| Formula | Symmetry | Functional | Result |
|---|---|---|---|
| BiGe₉Al₂ | P4/mmm | ML-DFT (r2SCAN) | lowest plasmon energy 16.2 eV |
| MgZrSi₂O₇ | C2 | ML-DFT (r2SCAN) | F_vib including zero-point energy at 50 K 88.6 meV atom⁻¹ |